Estimated by a model fitted to DFT

Within ML-r²SCAN+rVV10, Ba(110) on WSi2(101) (molybdenum disilicide structure) (remark: this method has passed no lab check, and failed one on pairs that react) is found to have a work of separation (WoS) of 2.11 J/m².